ML estimates (not calculations):

## cubic GeNaNi$_2$(110) surface (Fm$\bar{3}$m)
an ML model of the study of adsorption in HSE06 (starting from r2SCAN's structures) results
DFT-HSE06 adsorption energy of atomic hydrogen: -0.79 eV

## rhombohedral Ge$_3$InLa$_9$S$_{21}$ (R3)
ML-r²SCAN results
ε$_∞$ (r2SCAN): 6.60

## tetragonal O$_{32}$V$_8$WY$_7$(211) surface (I$\bar{4}$)
ML-r²SCAN results
surface energy per unit area: 0.94 J/m²

## a-Lu$_{0.8}$Si$_{0.2}$O$_{1.6}$/InGaAs$_2$
ML-r2SCAN with hybrid band edges results
remark: a learned potential made the glass; this method failed a lab check
conduction band offset (CBO, Lu$_{0.8}$Si$_{0.2}$O$_{1.6}$ relative to InGaAs$_2$): 3.01 eV

## Ir3Se8 (P63/mmc), (20-21) surface
ML-RPBE results
RPBE adsorption energy of OH: 0.48 eV

## monoclinic CLa$_3$O$_{14}$ReSi$_2$ (P2$_1$)
ML-HSEsol results
estimated bandgap: 3.69 eV

## ZnTe(001) with an Er overlayer
ML-r²SCAN results
γ$_{int}$: -1.86 J/m²

## YZr6Al6Ga12Ge2 (Pm), (010) surface
ML-r²SCAN results
work function Φ: 4.09 eV